All values below are estimates from a machine-learned model of what the named method would give, not calculations or measurements. Some random noise has been added.

We report the ML-predicted DFT-HSE06 neutral-interstitial binding energy for the complex formed when Zr at an interstitial site joins a vacant site bordered by three Te in substitutional positions in diamond cubic silicon as 1.17 eV.
The table lists the ML-predicted DFT-r2SCAN dopant segregation energy (best interface site relative to the semiconductor interior, negative if the interface is preferred) for N occupying one Si site placed at the RuO2-on-SiGe(001) interface (remark: an idealized interface) as -1.8 eV.
If ML-predicted DFT-r2SCAN is used for one Zr atom in an interstitial position at the interface that Si(110) forms with Ta (remark: an idealized interface), the resulting segregation energy (best interface site versus semiconductor bulk, negative values favour pile-up) is about -2.4 eV.
For the relaxed interfacial work of separation of Cu(001) deposited over N at an areal density of 5.2 nm^-2 on HfSiO4(101) (zircon type) (remark: not checked against measurements), ML-predicted DFT-r2SCAN yields about 0.7 J/m².
Result for W(110) deposited over 6.2 S atoms per square nanometre on LaAlO3(11-20) (rhombohedral perovskite type) (remark: this method failed a lab check: a work of adhesion's change between two substrates), ML-predicted r²SCAN+rVV10 level, relaxed work of separation (cost per unit area of detaching the film, with the impurity on the more favourable face): 0.41 J/m².
The ML-predicted r²SCAN+rVV10 value of the relaxed film-substrate work of separation for the interface between Cr(110) and Ta-terminated TaN(0001) (tungsten carbide structure) containing a sheet density of 2.7e14 O atoms per cm² (remark: this method has passed no lab check, and failed one on pairs that react) is 3.97 J/m².
Next is Mo2N(001) (anti-anatase type) covered first with B at a dose of 9.2e14 cm^-2 and then with Mo(110) (remark: not checked against measurements), where ML-predicted DFT-r2SCAN puts the relaxed work of separation (impurity left on the energetically preferred surface) at 4.0 J/m².
Turning to the fluorine–gold complex (F_Si–Au_Si) in Si-I, the ML-predicted DFT-HSE06 pairing energy (positive = bound) for neutral defects amounts to 2.4 eV.
The ML-predicted DFT-HSE06 functional places the binding energy of the complex for neutral pair from neutral constituents (energy released on pairing) for a pair made of iron in an interstitial position and a sulfur-on-germanium substitution in zinc blende Si0.5Ge0.5 (#216, ordered arrangement of the alloy atoms) at 1.99 eV.
For a system consisting of the Au_Si–Zr_Ge pair in zinc-blende SiGe (ordered alloy), the ML-predicted DFT-HSE06 complex binding energy (neutral defects, > 0 is attractive) is about 1.2 eV.
We consider a layer of Ta(110) on a substrate of AlN(11-20) (wurtzite type) with an amount of S equivalent to 0.55 ML sandwiched between them (remark: this method failed its lab check), for which the ML-predicted r²SCAN+rVV10 relaxed separation energy per unit area is 0.5 J/m².
Evaluating the binding energy for neutral defects (positive means attraction) for a defect pair of interstitial Al and a Ru substitutional on Si in zinc-blende SiGe (alloy with ordered site occupancy) with ML-predicted DFT-HSE06 gives 2.3 eV.
ML-predicted DFT-r2SCAN | As at a site normally held by Si at the interface that SiGe(001) forms with Hf (remark: an idealized interface) | energy of segregation (dopant at the optimal interface site minus dopant in the semiconductor) | -1.11 eV
Entry for one Cl atom in an interstitial position located at the Si(001)/AuSn (relaxed from COD 1510301) boundary (remark: an idealized interface): ML-predicted DFT-r2SCAN bulk-to-interface transfer energy (dopant energy at the best interface site minus that in the semiconductor) = -3.5 eV.
